Estimated by a model fitted to DFT

{"compound": "Zr3Al3C5(0001) [P6_3/mmc]/In(001) [I4/mmm]", "method": "ML-estimated r2SCAN+rVV10", "interfacial work of separation [J m⁻²]": 1.79}
{"compound": "P-62m Pd2Si(10-10) on Cmc21 K2Se3(010)", "method": "ML-estimated r2SCAN+rVV10", "remark": "this method failed a lab check: work of separation", "interfacial work of separation [J m⁻²]": 1.56}
{"compound": "Pm-3m YZn(110) on Pm-3m FeNi3(100)", "method": "ML-estimated r2SCAN+rVV10", "interfacial work of separation [J m⁻²]": 3.61}
{"compound": "Al(001) on Zr-ended SrZrO3(101) (orthorhombic perovskite structure)", "method": "ML-estimated r2SCAN+rVV10", "remark": "this method failed a lab check: a work of adhesion's change between two substrates", "interfacial work of separation [J m⁻²]": 1.43}
{"compound": "YPt2(110) [Fd-3m]/NbGa3(112) [I4/mmm]", "method": "ML-estimated r2SCAN+rVV10", "interfacial work of separation [J m⁻²]": 3.07}
{"compound": "Mo3Ga(110) [Pm-3n]/Re(10-10) [P6_3/mmc]", "method": "ML-estimated r2SCAN+rVV10", "interfacial work of separation [J m⁻²]": 5.19}
{"compound": "C2/m MgV2O6(10-1) on R-3 MgTiO3(0001)", "method": "ML-estimated r2SCAN+rVV10", "interfacial work of separation [J m⁻²]": 0.71}
{"compound": "I4/m Nb5Se4(100) on P-6m2 MoC(11-20)", "method": "ML-estimated r2SCAN+rVV10", "interfacial work of separation [J m⁻²]": 1.75}